At the ML-r²SCAN level, Dy2Tl [Pmmn] shows an unscreened plasma frequency of 2.1 eV. According to ML-r²SCAN, Pd$_4$AuSe$_8$ [F-43m] has an unscreened plasma frequency of 2.5 eV. At the ML-r2SCAN+rVV10 level, Ta$_5$Bi$_8$Te$_4$MoAu$_6$ [Cmmm] shows an unscreened plasma frequency of 2.6 eV. At the ML-r²SCAN level, Zn4GaAl [P-6m2] shows an unscreened plasma frequency of 9.3 eV. At the ML-r²SCAN level, TiFS$_4$ [R-3m] shows an unscreened plasma frequency of 2.8 eV. At the ML-r²SCAN level, YSb [Fm-3m] shows an unscreened plasma frequency of 2.2 eV. At the ML-r²SCAN level, CuRh$_2$Se$_4$ [C2/m] shows an unscreened plasma frequency of 2.6 eV. At the ML-r²SCAN level, Hf3Mn2Fe7 [I4mm] shows an unscreened plasma frequency of 2.7 eV. According to ML-r²SCAN, Ir$_3$Si [Pmm2] has an unscreened plasma frequency of 4.6 eV. At the ML-r²SCAN level, LaNdCo$_3$ [Cmc2$_1$] shows an unscreened plasma frequency of 1.7 eV. According to ML-r²SCAN, AlGa$_5$SiNi$_6$Rh$_2$ [P-4] has an unscreened plasma frequency of 4.4 eV. According to ML-r²SCAN, Ru$_2$MoGa [P4/mmm] has an unscreened plasma frequency of 5.8 eV. At the ML-r²SCAN level, La$_6$IrAu$_5$ [P-1] shows an unscreened plasma frequency of 3.1 eV. At the ML-r2SCAN+rVV10 level, Ba2Sr2Ga [R-3m] shows an unscreened plasma frequency of 1.8 eV. At the ML-r²SCAN level, LaTh$_{31}$Mg$_2$Al$_3$ [R-3m] shows an unscreened plasma frequency of 2.8 eV. At the ML-r²SCAN level, Ba$_9$Sn$_3$N$_2$ [P-3m1] shows an unscreened plasma frequency of 1.3 eV.